Surrogate-model predictions

Formula & Functional & Remark & Result \\
\hline
HoHg(100) with a TaB(010) overlayer & ML-predicted r2SCAN+rVV10 & - & work of separation per unit area 3.81 J/m² \\
NiSi(210) (MnP type)/CoAl(110) interface & ML-predicted r2SCAN+rVV10 & this method has passed no lab check, and failed one on pairs that react & interface separation energy 3.51 J/m² \\
ZrGeO$_4$(112) with a t-ZrO$_2$(101) overlayer & ML-predicted r2SCAN+rVV10 & - & work of separation per unit area 2.86 J/m² \\
Fm-3m VN(100) on Fm-3m Co(110) & ML-predicted r2SCAN+rVV10 & - & work of separation per unit area 3.08 J/m² \\
cubic ZrO$_2$(110) with a LiZnN(110) overlayer & ML-predicted r2SCAN+rVV10 & - & work of separation per unit area 2.86 J/m² \\
BaWO$_4$(001) with an InGaP$_2$(100) [zincblende (110)] overlayer & ML-predicted r2SCAN+rVV10 & - & work of separation per unit area 0.57 J/m² \\
BaNb$_7$O$_9$(001) with a RuB$_2$(110) overlayer & ML-predicted r2SCAN+rVV10 & - & work of separation per unit area 1.36 J/m² \\
TeO$_2$(110) with an AgScSe$_2$(0001) overlayer & ML-predicted r2SCAN+rVV10 & - & work of separation per unit area 0.62 J/m² \\
CaP(10$\bar{1}$0) with a TbAs(100) overlayer & ML-predicted r2SCAN+rVV10 & this method failed a lab check: work of separation & work of separation per unit area 1.11 J/m² \\
Cu(110) with a NiMnSb(110) overlayer & ML-predicted r2SCAN+rVV10 & - & work of separation per unit area 2.48 J/m² \\
Nb(110) with a TbMg(100) overlayer & ML-predicted r2SCAN+rVV10 & - & work of separation per unit area 2.94 J/m² \\
CrSb(10$\bar{1}$0) with a LiGa(111) overlayer & ML-predicted r2SCAN+rVV10 & - & work of separation per unit area 1.09 J/m² \\
Ge(100) with a LaCuO$_3$(11$\bar{2}$0) overlayer & ML-predicted r2SCAN+rVV10 & this method failed a lab check: work of separation & work of separation per unit area 2.16 J/m² \\
CuScO$_2$(11$\bar{2}$0) with an YPd$_3$(100) overlayer & ML-predicted r2SCAN+rVV10 & this method failed a lab check: work of separation & work of separation per unit area 2 J/m² \\
YbPd(110) with an Au(110) overlayer & ML-predicted r2SCAN+rVV10 & - & work of separation per unit area 2.79 J/m² \\
Ba$_2$Nb$_5$O$_9$(001) with a hexagonal Co(0001) overlayer & ML-predicted r2SCAN+rVV10 & - & work of separation per unit area 1.87 J/m² \\
NiSb(10$\bar{1}$0) with an Al(110) overlayer & ML-predicted r2SCAN+rVV10 & - & work of separation per unit area 1.7 J/m² \\
SrMg(100) with an Y$_2$BiO$_2$(001) overlayer & ML-predicted r2SCAN+rVV10 & - & work of separation per unit area 1.93 J/m² \\
P42/mnm IrO2(100) on I-42d CuGaSe2(110) & ML-predicted r2SCAN+rVV10 & this method failed a lab check: work of separation & work of separation per unit area 1.36 J/m² \\
P63/mmc InGaO3(10-10) on Cmcm Ta3N5(001) & ML-predicted r2SCAN+rVV10 & - & work of separation per unit area 1.28 J/m² \\
ScB$_{12}$(110) with a ZrRu(110) overlayer & ML-predicted r2SCAN+rVV10 & - & work of separation per unit area 4.43 J/m² \\
CaUO$_4$(01$\bar{1}$2) with a Pd(100) overlayer & ML-predicted r2SCAN+rVV10 & this method failed a lab check: work of separation & work of separation per unit area 1.25 J/m² \\
Fm-3m YB12(111) on Im-3m Ta(110) & ML-predicted r2SCAN+rVV10 & - & work of separation per unit area 7.52 J/m² \\
P6/mmm LaGa2(10-11) on Cmcm BaZnOS(110) & ML-predicted r2SCAN+rVV10 & this method failed a lab check: work of separation & work of separation per unit area 1.56 J/m² \\